Estimates for ideal, clean interfaces

{"compound": "PbS(100) deposited on ScNiBi(100)", "method": "estimated r2SCAN+rVV10", "W_sep [J/m²]": 1.6}
{"compound": "Ca2Si(001) deposited on ZnWO4(010)", "method": "estimated r2SCAN+rVV10", "W_sep [J/m²]": 1.3}
{"compound": "BP(110) deposited on BaHCl(001)", "method": "estimated r2SCAN+rVV10", "W_sep [J/m²]": 0.3}
{"compound": "Fddd TiGe2(010) on Fm-3m LaP(100)", "method": "estimated r2SCAN+rVV10", "remark": "this method failed a lab check: work of separation", "W_sep [J/m²]": 1.1}
{"compound": "LaMg2(110) deposited on Sn(100)", "method": "estimated r2SCAN+rVV10", "W_sep [J/m²]": 2.1}
{"compound": "I4/mmm HfH2(101) on Pm-3m CsPbF3(100)", "method": "estimated r2SCAN+rVV10", "remark": "this method failed a lab check: work of separation", "W_sep [J/m²]": 0.7}
{"compound": "Cu(100) deposited on CaMg2N2(10-11)", "method": "estimated r2SCAN+rVV10", "remark": "this method failed a lab check: work of separation", "W_sep [J/m²]": 1.3}
{"compound": "ZrH2(112) deposited on TaSb2(10-1)", "method": "estimated r2SCAN+rVV10", "W_sep [J/m²]": 1.5}
{"compound": "MoC(10-10) deposited on InAs(111)A", "method": "estimated r2SCAN+rVV10", "remark": "this method failed a lab check: work of separation", "W_sep [J/m²]": 1.6}
{"compound": "Mo(100) deposited on RbN3(101)", "method": "estimated r2SCAN+rVV10", "remark": "this method failed a lab check: work of separation", "W_sep [J/m²]": 0.7}
{"compound": "BaSnO3(100) deposited on Na2HgO2(001)", "method": "estimated r2SCAN+rVV10", "W_sep [J/m²]": 1}
{"compound": "MoN(10-10) deposited on NbRh3(100)", "method": "estimated r2SCAN+rVV10", "W_sep [J/m²]": 5}
{"compound": "Pd(110) deposited on TlI(010)", "method": "estimated r2SCAN+rVV10", "remark": "this method failed a lab check: work of separation", "W_sep [J/m²]": 1.4}
{"compound": "I4/mmm NbGa3(001) on Fm-3m KCl(100)", "method": "estimated r2SCAN+rVV10", "remark": "this method failed a lab check: work of separation", "W_sep [J/m²]": 0.4}
{"compound": "AlAs(100) deposited on Ba2HfS4(001)", "method": "estimated r2SCAN+rVV10", "W_sep [J/m²]": 0.8}
{"compound": "Mo2GaC(10-10) deposited on MgF2(110)", "method": "estimated r2SCAN+rVV10", "remark": "this method failed a lab check: work of separation", "W_sep [J/m²]": 0.5}